Machine-learning estimates, not calculations

Calculations on Nb on Hf's site next to Zr on Hf's site in monoclinic HfO2 [P21/c] with estimated HSE (remark: shallow levels aren't counted) yield an E(+1/0) - E_VBM of 3.75 eV.